| formula | space group | case | functional | remark | ionization potential (IP) [eV] |
|---|---|---|---|---|---|
| CsAg3Te2 | C2/m | (31-1) surface, from the bulk band edges | ML-hybrid DFT (HSE06) | - | 4.53 |
| MgBeS2 | I-42d | (101) surface, from the bulk band edges | ML-hybrid DFT (HSE06) | - | 7.08 |
| EuBr2 | Pnma | (210) surface, from the bulk band edges | ML-hybrid DFT (HSE06) | - | 5.28 |
| LiSbSe2 | C2/c | (110) surface, from the bulk band edges | ML-DFT (r2SCAN) | - | 4.38 |
| BaPbCr2O5 | P2 | (010) surface, from the bulk band edges | ML-hybrid DFT (HSE06) | - | 5.18 |
| CsF | Fm-3m | (110) surface, from the bulk band edges | ML-DFT (r2SCAN) | - | 5.80 |
| AgSiF6·4H2O | P21/c | (001) surface, from the bulk band edges | ML-hybrid DFT (HSE06) | - | 8.18 |
| PrOCl | P4/nmm | (103) surface, from the bulk band edges | ML-hybrid DFT (HSE06) | 4f levels left out | 7.14 |
| MgCdF4 | I41/a | (001) surface, from the bulk band edges | ML-r2SCAN+U | - | 9.48 |
| CoZrF6 | Fm-3m | (111) surface, from the bulk band edges | ML-hybrid DFT (HSE06) | - | 8.64 |
| RbAgHfTe2S | P21/m | (10-1) surface, from the bulk band edges | ML-DFT (r2SCAN) | - | 3.27 |
| KTe3O6F | R-3 | (11-26) surface, from the bulk band edges | ML-hybrid DFT (HSE06) | - | 6.87 |
| LaAgOS | P4/nmm | (101) surface, from the bulk band edges | ML-DFT (r2SCAN) | - | 4.59 |
| Ra3Sc2Mn3Mo2F24 | Pc | (210) surface, from the bulk band edges | ML-hybrid DFT (HSE06) | - | 6.04 |
| HfTiO4 | I41/a | (101) surface, from the bulk band edges | ML-hybrid DFT (HSE06) | - | 7.09 |
| SrTi2Mn3F18 | Pca21 | (021) surface, from the bulk band edges | ML-r2SCAN+U | - | 7.78 |
| LuAlO3 | I4/mcm | (110) surface, from the bulk band edges | ML-hybrid DFT (HSE06) | - | 6.67 |
| Sn2SeS | P21/m | (001) surface, from the bulk band edges | ML-r2SCAN+rVV10 | - | 4.61 |
| BiIn2GaS6 | P21/m | (20-1) surface, from the bulk band edges | ML-r2SCAN+rVV10 | - | 6.31 |
| Ag5InF8 | I-4 | (110) surface, from the bulk band edges | ML-DFT (r2SCAN) | - | 6.29 |
| Mg2SiS4 | Pnma | (100) surface, from the bulk band edges | ML-r2SCAN+rVV10 | - | 7.19 |
| C6H14F4HfN2O2 | C2/c | (110) surface, from the bulk band edges | ML-hybrid DFT (HSE06) | - | 8.01 |
| Ba5Ru2O10 | P63/mmc | (10-10) surface, from the bulk band edges | ML-hybrid DFT (HSE06) | - | 3.87 |
| Sb2O3 | P42/nmc | (110) surface, from the bulk band edges | ML-DFT (r2SCAN) | - | 5.51 |
| Ba(NO3)Cl | Cc | (13-3) surface, from the bulk band edges | ML-hybrid DFT (HSE06) | - | 8.02 |
| RbTiSe3 | P-1 | (011) surface, from the bulk band edges | ML-hybrid DFT (HSE06) | - | 4.98 |
| Al2RuVO6 | R3 | (2-1-13) surface, from the bulk band edges | ML-r2SCAN+U | - | 5.06 |
| KAgHfSeS2 | P21/m | (001) surface, from the bulk band edges | ML-hybrid DFT (HSE06) | - | 4.52 |
| TlCe(SO4)2 | R-3m | (10-17) surface, from the bulk band edges | ML-r2SCAN+U | - | 5.76 |
| K2MnF5 | C2/c | (11-1) surface, from the bulk band edges | ML-r2SCAN+U | - | 5.40 |
| Ni3CoF8 | C222 | (150) surface, from the bulk band edges | ML-DFT (r2SCAN) | - | 7.10 |
| Cr2Ga5Ag6Bi3S18 | Cm | (021) surface, from the bulk band edges | ML-r2SCAN+rVV10 | - | 5.54 |